# Machine-learning estimates

When K₄RaU₃O₁₂ (Im3̄m) is calculated with ML-HSE06 hybrid DFT, the estimated bandgap is 3.88 eV.
We ran ML-r2SCAN+D4 on LiZn₂InTe₄ (P2₁) and found that its E_f is -0.64 eV per atom.
When C2221 Y3TaO7(100) on Cmcm InI(010) is calculated with ML-r2SCAN+rVV10 with HSE06 band edges, the barrier height for holes going from Y₃TaO₇ to InI is -2.82 eV.
When the Hf–Sr antisite pair in Sr₃Hf₂O₇ (I4/mmm) (charge: 0) is calculated with ML-r2SCAN meta-GGA, the close anti-site pair energy is 4.12 eV.
When crystalline MoZr on amorphous ZrO2 with 4.5 O/nm² between them is calculated with ML-r2SCAN meta-GGA (remark: a learned potential made the glass; this method failed a lab check), the effective work function (EWF) is 3.64 eV.
When a Hf₃Si₂(110) contact on Sr₃Ti₂O₇(001) is calculated with ML-r2SCAN+rVV10 with HSE06 band edges (remark: this method failed a lab check), the n-type Schottky barrier is -0.06 eV.
When Mo(110) on WO3(−101) (monoclinic tungsten trioxide structure) is calculated with ML-r2SCAN+rVV10 with HSE06 band edges, the n-type Schottky barrier is -0.07 eV.
We ran ML-r2SCAN meta-GGA on the K₄SrNb₂SnO₁₀ (001) surface (Cm) (from the bulk band edges) and found that its valence band maximum below the vacuum level is 3.76 eV.
We ran ML-r2SCAN with hybrid band edges on amorphous Ti0.6Hf0.4O2 on GaN (remark: a learned potential made the glass; this method failed a lab check) and found that its electron injection barrier is 0.90 eV.
When the KPd₄Sb₁₂ (100) surface (Im3̄) is calculated with ML-r2SCAN meta-GGA, the surface formation energy is 0.45 J m-2.
When Cs₈Zr₃Hf₁₁GeTaAsO₃₅ (P1) is calculated with ML-r2SCAN meta-GGA, the E_f is -3.17 eV per atom.
We ran ML-r2SCAN meta-GGA on Ca5Au3 on ZnO(0001) and found that its γ_int is -2.19 J m-2.
When Gd₂HfTa₂SnO₁₂ (Cc) (temperature: 300 K) is calculated with ML-r2SCAN meta-GGA, the kL (no isotope scattering) is 2.88 W/m-K.
We ran ML-DD-RSH-CAM on Li_Mg in magnesium orthovanadate (R3̄m) (remark: further charges may be stable) and found that its transition level ε(0/-) measured from the VBM is 1.87 eV.
When neutral V_La in LaFeGa (Pnma) (at the La-rich extreme) is calculated with ML-r2SCAN meta-GGA, the formation energy is 2.54 eV.
When Ba5Mn3O12F (P63/m) is calculated with ML-r2SCAN and HSE06, the static relative permittivity is 11.4.
When amorphous As61Ti39 oxide is calculated with ML-r2SCAN meta-GGA (remark: a learned potential made the glass), the energy of formation is -2.27 eV per atom.
We ran ML-r2SCAN+rVV10 on Sc₅W₂N₇ (Cmmm) and found that its bulk modulus is 258 GPa.
When non-crystalline Hf–P–Ti–O (14.9 at.% Hf, 9.2 at.% P, 7.6 at.% Ti and 68.2 at.% O) is calculated with ML-r2SCAN+rVV10 (remark: a learned potential made the glass), the formation energy E_f is -3.26 eV per atom.
We ran ML-HSE06 hybrid DFT on V_O in BaLa₂Ir₂O₇ (P4₂/mnm) (remark: further charges may be stable) and found that its transition level ε(+/0) measured from the VBM is 0.53 eV.
When OsNb deposited on a-HfO₂ is calculated with ML-r2SCAN meta-GGA (remark: a learned potential made the glass), the ideal work of separation with unrelaxed surfaces is 3.15 J m-2.
When the InₓGa₁₋ₓAs (x = 0.4375)–GaSb heterointerface, pseudomorphic on InP(001) is calculated with ML-HSE06 + spin-orbit coupling (remark: this method failed a lab check), the barrier height for electrons going from In₀.₄₃₇₅Ga₀.₅₆₂₅As to GaSb is 0.85 eV.
We ran ML-r2SCAN+rVV10 on non-crystalline InSeS (atomic ratio In:Se:S = 6:73:21) (remark: a learned potential made the glass) and found that its mass density is 3.96 g/cm^3.
We ran ML-r2SCAN+rVV10 on KInCl₂ (P4/mmm) and found that its E_f is -1.61 eV per atom.